Estimates, from a fitted model

# ML-estimated smallest direct gap [eV]; ML-estimated T_m [K]; ML-estimated formation enthalpy [eV/atom]; ML-estimated volume per atom [Å³]
Al1.9Sc0.1O3 | 7.5 2061 -3.50 8.9
SrZrO2.7S0.3 | 4.2 2439 -3.53 14.9
GeS0.4Se0.6 | 1.3 872 -0.32 22
Rb2AgP3O9 | 4.6 895 -2.29 16.0
europium aluminum borate | 2.6 1630 -3.13 9.0
Li2FeTe3 | 0.68 942 -0.61 24
Al0.95In0.05Sb (F-43m) | 1.8 1218 -0.24 29
Ag1 Ba1 Er1 Se3 | 2.4 1539 -1.73 26
RbCuPS3 (Cmcm) | 2.9 876 -0.76 24
CdH10C4S2N2F2 | 4.9 496 -0.41 11.1
Ba1 Dy1 Li1 Se3 | 2.7 1632 -2.06 26
Al0.3In0.7As | 1.3 1277 -0.38 26
Cu1 Lu1 Pb1 Se3 | 1.7 1273 -1.06 24
Co0.07Mo0.93S2 | 1.5 1505 -0.93 17.6
In0.86Sn0.14AgO2 (R-3m) | 2.8 1509 -1.25 14.3
Br1 Er1 S1 | 4.1 1582 -2.29 28
SrCa2Mo2GeO9 | 2.0 1679 -2.63 12.4
Sn0.86In0.14S | 1.3 972 -0.50 25
Ga1 Gd3 S6 (Cmc2_1) | 2.9 1623 -1.99 23
GaP0.9Bi0.1 | 1.7 1348 -0.45 21
Li1 Na1 Se1 | 3.8 1218 -1.35 20
Sr2SnGeS6 | 3.1 1207 -1.32 25
Hf2 Ni1 Te4 | 0.27 1522 -0.84 26
Al2 Ni1 Te4 | 0.9 1124 -0.50 28